Surrogate-model predictions

Calculations on C2/m CuAl(001)/F-43m indium phosphide (100) with ML-estimated r2SCAN+rVV10 (remark: this method failed a lab check: work of separation) yield a separation work of 2.3 J m-2.

With ML-estimated r2SCAN+rVV10, we obtain for R-3m arsenic(0001)/Pm-3m LaZn(100) a separation work of 1.91 J m-2.

Calculations on niobium(110) deposited on molybdenum disilicide-type molybdenum disilicide (001) with ML-estimated r2SCAN+rVV10 (remark: this method has passed no lab check, and failed one on pairs that react) yield an ideal work of separation (W_sep) of 4.37 J m-2.

Calculations on I4/mcm pentaniobium trisilicide (110)/Fm-3m rubidium selenide (110) with ML-estimated r2SCAN+rVV10 (remark: this method failed a lab check: work of separation) yield a separation work of 0.98 J m-2.

Calculations on Fd-3m LaRh2(100)/Fm-3m lanthanum nitride (100) with ML-estimated r2SCAN+rVV10 (remark: this method failed a lab check: work of separation) yield a separation work of 2.33 J m-2.

Calculations on P63/mmc technetium(0001)/P-421c tetrapalladium sulfide (100) with ML-estimated r2SCAN+rVV10 yield a separation work of 4.06 J m-2.

With ML-estimated r2SCAN+rVV10, we obtain for P-3m1 hafnium ditelluride (0001)/R3m potassium nitrate (11-20) (remark: this method failed a lab check: work of separation) a separation work of 0.21 J m-2.

With ML-estimated r2SCAN+rVV10, we obtain for nickel(111) deposited on rock salt-type zirconium carbide (110) (remark: this method has passed no lab check, and failed one on pairs that react) an ideal work of separation (W_sep) of 4.45 J m-2.